Machine-learning estimates, not calculations

Formula & Method & Remark & Result \\
\hline
α-GaGeTe(0001)/SiO$_{2}$(001) (I-42d) stack & ML-estimated r2SCAN+rVV10 & - & interface separation energy 0.3 J/m2 \\
cubic TmAu(110)/orthorhombic SrCO$_{3}$(101) stack & ML-estimated r2SCAN+rVV10 & this method failed a lab check: work of separation & interface separation energy 1.07 J/m2 \\
cubic YMg(100)/monoclinic ZrTe$_{3}$(001) stack & ML-estimated r2SCAN+rVV10 & - & interface separation energy 2.22 J/m2 \\
V(110) on MgF2(101) (rutile structure) & ML-estimated r2SCAN+rVV10 & this method failed a lab check: a work of adhesion's change between two substrates & work of interfacial separation per unit area 0.94 J/m2 \\
Chevrel-phase Mo$_{3}$Te$_{4}$(01-12)/tetragonal Th$_{2}$N$_{2}$Te(101) stack & ML-estimated r2SCAN+rVV10 & this method failed a lab check: work of separation & interface separation energy 0.61 J/m2 \\
cubic ScB$_{12}$(110)/monoclinic NbSb$_{2}$(20-1) stack & ML-estimated r2SCAN+rVV10 & - & interface separation energy 2 J/m2 \\
Hf(0001)–fluorite-type BaF$_{2}$(111) interface & ML-estimated r2SCAN+rVV10 & this method failed a lab check: a work of adhesion's change between two substrates & work of interfacial separation per unit area 0.84 J/m2 \\
hexagonal PtSb(10-11)/fluorite CaF$_{2}$(110) stack & ML-estimated r2SCAN+rVV10 & this method failed a lab check: work of separation & interface separation energy 0.49 J/m2 \\
δ-NbN(100)/B2 VTc(110) stack & ML-estimated r2SCAN+rVV10 & - & interface separation energy 3.57 J/m2 \\
trigonal MgI$_{2}$(0001)/orthorhombic Gd$_{3}$GaO$_{6}$(110) stack & ML-estimated r2SCAN+rVV10 & - & interface separation energy 0.24 J/m2 \\
trigonal Ti$_{3}$O(10-10)/B2 ErMg(111) stack & ML-estimated r2SCAN+rVV10 & - & interface separation energy 2.83 J/m2 \\
α-BaCu$_{2}$S$_{2}$(100)/fluorite ThO$_{2}$(111) stack & ML-estimated r2SCAN+rVV10 & - & interface separation energy 1.02 J/m2 \\
L12 VRh$_{3}$(110)/cubic Cu$_{3}$VS$_{4}$(110) stack & ML-estimated r2SCAN+rVV10 & this method failed a lab check: work of separation & interface separation energy 2.85 J/m2 \\
RuAl(110) on NiSi(111) (MnP structure) & ML-estimated r2SCAN+rVV10 & this method has passed no lab check, and failed one on pairs that react & work of interfacial separation per unit area 4.23 J/m2 \\
cubic Ir(110)/hexagonal HfB$_{2}$(0001) stack & ML-estimated r2SCAN+rVV10 & - & interface separation energy 6.83 J/m2 \\
hexagonal Ru(0001)/zinc-blende ZnTe(110) stack & ML-estimated r2SCAN+rVV10 & this method failed a lab check: work of separation & interface separation energy 1.93 J/m2 \\
I41md NbAs(101) on Fm-3m TaN(100) & ML-estimated r2SCAN+rVV10 & - & interface separation energy 2.34 J/m2 \\
bcc Ta(110)/cubic ZrO$_{2}$(110) stack & ML-estimated r2SCAN+rVV10 & this method failed a lab check: work of separation & interface separation energy 2.2 J/m2 \\
I4/m Nb5Se4(110) on Cmcm InPO4(010) & ML-estimated r2SCAN+rVV10 & this method failed a lab check: work of separation & interface separation energy 1.24 J/m2 \\
P213 PtAl(111) on P-3m1 MgAl2C2(0001) & ML-estimated r2SCAN+rVV10 & this method failed a lab check: work of separation & interface separation energy 2.44 J/m2 \\
orthorhombic PtGe(001)/cubic TiC(100) stack & ML-estimated r2SCAN+rVV10 & - & interface separation energy 2.25 J/m2 \\
cubic NaCl(100)/cubic InAs(100) stack & ML-estimated r2SCAN+rVV10 & - & interface separation energy 0.25 J/m2 \\
Pbcn Mo2C(010) on R-3m NaInSe2(10-14) & ML-estimated r2SCAN+rVV10 & this method failed a lab check: work of separation & interface separation energy 1.81 J/m2 \\
zircon-type YVO$_{4}$(100)/orthorhombic Ba$_{3}$P$_{4}$(010) stack & ML-estimated r2SCAN+rVV10 & - & interface separation energy 0.76 J/m2 \\